None of the values below was calculated or measured; each is a machine-learned estimate of what the named method would yield. Some random noise has been added.

ML-estimated r2SCAN puts the segregation energy per atom (most stable interface position minus a position inside the semiconductor) for Ga on a host lattice site at the interface of HfH2 (relaxed from COD 2310961) on Si(001) (remark: an idealized interface) at about -1.1 eV.
For a defect pair in germanium with Li on a host lattice site next to a substitutional Ti atom, the neutral-pair binding energy (positive when the pair is more stable than its separate neutral parts) expected from ML-estimated HSE06 is 1.7 eV.
Turning to the N interstitial at the interface between YPb2 (relaxed from COD 1523371) and Si(001) (remark: an idealized interface), the ML-estimated r2SCAN dopant segregation energy (best interface site relative to the semiconductor interior, negative if the interface is preferred) amounts to -2.89 eV.
In this work, the segregation energy (dopant energy at the best interface site minus that inside the semiconductor) for a single Au interstitial at the plane of contact between Yb and Si(110) (remark: an idealized interface) at the ML-estimated r2SCAN level is -3.8 eV.
